{"compound": "TiCu2Zn", "space_group": "Fm-3m", "method": "ML-PBEsol", "modulus of rigidity [GPa]": 56}
{"compound": "KNb0.75Ta0.25O3/Pb0.5Ba0.5TiO3 heterostructure on a (001) Ba0.5Pb0.5Zr0.5Ge0.5O3 substrate", "method": "an ML model of a dielectric-dependent hybrid + spin-orbit coupling", "remark": "this method failed a lab check", "conduction-band edge of Ba0.5Pb0.5TiO3 above that of KTa0.25Nb0.75O3 [eV]": 0.23}
{"compound": "Ge14Sb49Te14Se23 glass", "method": "ML-r²SCAN+rVV10", "remark": "a learned potential made the glass", "formation energy [eV/atom]": 0.00}
{"compound": "Hf3Ta2InZnSi (010)", "space_group": "P2_1/m", "method": "ML-r2SCAN", "surface energy σ [J m⁻²]": 2.10}
{"compound": "CdCaO2", "space_group": "Pna2_1", "method": "ML-r2SCAN", "hole effective mass [mₑ]": 3.3}
{"compound": "HfGe2F8", "space_group": "I4mm", "method": "ML-r²SCAN+rVV10", "hole effective mass [mₑ]": 2.34}
{"compound": "44.9In2O3-37.7HfO2-17.4SnO2 glass (mol%)", "method": "ML-r2SCAN", "remark": "a learned potential made the glass", "static dielectric constant": 16.9}
{"compound": "SrTcS3 (001)", "space_group": "Pnma", "method": "ML-r2SCAN", "surface energy σ [J m⁻²]": 0.59}
{"compound": "Yb3Si5/4H-SiC(0001) interface", "method": "ML-r²SCAN with HSE06 band edges", "remark": "this method failed a lab check", "Schottky barrier to the conduction band [eV]": 1.22}
{"compound": "lanthanum dititanate", "space_group": "Fd-3m", "system": "one titanium and one lanthanum atom with their lattice sites swapped, charge: 0", "method": "ML-r2SCAN", "energy required to interchange two atoms on nearby lattice sites [eV]": 2.65}
{"compound": "Cs3InGa8", "space_group": "I-4m2", "method": "ML-r²SCAN+rVV10", "modulus of rigidity [GPa]": 28.3}
{"compound": "SrF2(110) with an Ag(001) overlayer", "method": "ML-r²SCAN+rVV10 with HSE06 band edges", "Schottky barrier to the conduction band [eV]": 4.03}
{"compound": "Ag2SrGeSe4 (110)", "space_group": "I-4", "method": "ML-r2SCAN", "surface energy σ [J m⁻²]": 0.37}
{"compound": "Ga0.8125In0.1875As/Zn0.625Cd0.375S0.5Se0.5 heterostructure on a (001) GaAs substrate", "method": "ML-HSE06 + spin-orbit coupling", "remark": "this method failed a lab check", "conduction-band edge of Zn0.625Cd0.375S0.5Se0.5 above that of In0.1875Ga0.8125As [eV]": 0.02}
{"compound": "NaBa2ReO6", "space_group": "Fm-3m", "method": "ML-r2SCAN", "r2SCAN electronic dielectric constant": 4.18}
{"compound": "SrCu2F8 (312)", "space_group": "I-4", "system": "from the bulk band edges", "method": "ML-r2SCAN", "ionization energy [eV]": 9.52}
{"compound": "ScInAl2O6", "space_group": "Pna2_1", "method": "ML-r²SCANh", "optical dielectric constant": 3.53}
{"compound": "amorphous Hf66Al26Zr8 oxide", "method": "ML-r²SCAN+rVV10", "remark": "a learned potential made the glass", "ρ [g/cm^3]": 7.92}
{"compound": "Cd0.8125Zn0.1875Se/In0.9375Ga0.0625As0.8125Sb0.1875 heterostructure on a (110) GaAs0.1875P0.8125 substrate", "method": "ML-HSE06 + spin-orbit coupling", "remark": "this method failed a lab check", "valence-band edge of Zn0.1875Cd0.8125Se above that of In0.9375Ga0.0625As0.8125Sb0.1875 [eV]": -1.24}
{"compound": "yttrium orthophosphate", "space_group": "C2/c", "method": "ML-rev-vdW-DF2", "ΔH_f [eV/atom]": -3.16}
{"compound": "TiAg2BC2 (10-12)", "space_group": "P6_3/mmc", "method": "ML-r2SCAN", "vacuum work function [eV]": 4.25}
{"compound": "Cs2GdLuBe2Te6", "space_group": "Cmcm", "system": "at 300 K", "method": "ML-r²SCAN+rVV10", "κ_L (isotopically pure) [W m-1 K-1]": 0.92}
{"compound": "calcium orthogermanate", "space_group": "P4/mmm", "method": "ML-r2SCAN", "r2SCAN electronic dielectric constant": 3.64}
{"compound": "AlSb/InSb0.6875P0.3125 heterostructure on a (001) GaSb substrate", "method": "ML-HSE06 + spin-orbit coupling", "remark": "this method failed a lab check", "valence-band edge of AlSb above that of InP0.3125Sb0.6875 [eV]": -0.40}